ML-r2SCAN predicts that Na2CuP (Cmcm) (300 K) has an isotopically pure lattice thermal conductivity of 2.57 W/(m·K).